These calculated values have been blurred a little, so none is exact

## Si-I, substitutional Ge on the Si sublattice next to a H atom at an interstitial site
approximate HSE06 results
CBM-referenced depth of ε(+1/-1): 0.88 eV